Estimates for ideal, clean interfaces

Calculations on tetragonal MnIr(110)/tetragonal CuGaSe2(110) with ML-estimated r2SCAN+rVV10 (remark: this method failed a lab check: work of separation) yield a work of separation of 2.12 J/m².

With ML-estimated r2SCAN+rVV10, we obtain for Im-3m Li(100) on P-3m1 CaMg2N2(10-11) (remark: this method failed a lab check: work of separation) a work of separation of 1.06 J/m².